* VCo6Sb2Te3O20 (P21/c): ML-r2SCAN+U average electron effective mass 2.04 mₑ
* Nb3Ir in contact with GaN(10-10): ML-r2SCAN with HSE06 band edges (remark: this method failed a lab check) n-type SBH 0.84 eV
* Al0.7Ge0.3O0.66N0.66/GaN insulator-semiconductor interface: ML-r2SCAN with hybrid band edges (remark: a learned potential made the glass; this method failed a lab check) Ec(Al0.7Ge0.3O0.66N0.66) - Ec(GaN) 1.31 eV
* MoSrO4 (P2/c): ML-HSE06 hybrid DFT electronic dielectric constant 3.64
* MgTi2O10P2 (Fdd2): ML-r2SCAN meta-GGA average electron effective mass 6.8 mₑ
* InSiPSe (P-31m), Se vacancy migration, ion charge: -2, path: the easiest: ML-HSE06 on a learned potential's paths migration barrier Em 1.47 eV
* MnBa2S3 (Pnma): ML-r2SCAN meta-GGA estimated VBM–CBM gap 2.00 eV
* amorphous B59N24Si17 at 2.115 g/cm³: ML-r2SCAN+rVV10 (remark: a learned potential made the glass) Young's modulus (Y) 164 GPa
* crystalline Sc3Be electrode on HfO2, interfacial oxygen 2 nm⁻²: ML-r2SCAN meta-GGA (remark: a learned potential made the glass; this method failed a lab check) metal gate effective work function 3.42 eV
* CoTiSbTe4Se (Cm), (100) facet: ML-r2SCAN meta-GGA ionization energy 4.90 eV
* RuSeS (P213), interstitial S, in the growth that favours it most: ML-r2SCAN+rVV10 with HSE06 band edges (remark: further charges may be stable) formation energy (EF = Eg/2) 3.68 eV
* SnSiAs2 (P3m1), (01-11) surface: ML-r2SCAN meta-GGA γ_surf 0.37 J/m2
* Pa2Cs3S5F2 (I4/mmm): ML-HSE06 hybrid DFT estimated VBM–CBM gap 1.15 eV
* CrZnTe2 (P-4m2): ML-HSEsol estimated VBM–CBM gap 0.00 eV
* YSb (Fm-3m): ML-PBEsol with spin–orbit coupling electron-phonon resistivity at 300 K 21.4 μΩ·cm
* Hf5Ge3 in contact with ZnO(10-10): ML-r2SCAN with HSE06 band edges (remark: this method failed a lab check) n-type SBH -0.27 eV
* C17H20O (Cc): ML-PBEsol+U (remark: without LO-TO splitting) ω_max(Γ) 3049 1/cm
* Y13.6Si13.3Ta11O37.3N24.8 glass: an ML model of a learned potential density (d) 5.59 g/cm³
* SnTaTi6 (Amm2), (101) facet: ML-r2SCAN meta-GGA WF 3.82 eV
* ReSc2Y2Ca2LiN8 (P21/m), antisite Ca on the N sublattice: ML-HSE06 hybrid DFT (remark: further charges may be stable) (0/-1) CTL above the VBM 1.41 eV
* Ba3Sr2Ca2 (C2/m): ML-r2SCAN meta-GGA plasma frequency ωp 1.56 eV
* Au(001) on GeO2(101) (rutile structure): ML-r2SCAN+rVV10 with HSE06 band edges n-type SBH 0.64 eV
* Co-Al-N-H glass (24 at.% Al, 24 at.% N and 12 at.% H, balance Co, 2.119 g/cc): ML-r2SCAN+rVV10 (remark: a learned potential made the glass) energy of formation from the elements -0.16 eV per atom
* ZrSi2(010) (Cmcm)/BiOF(001) (P4/nmm): ML-r2SCAN+rVV10 (remark: this method failed a lab check) separation work 1.36 J/m2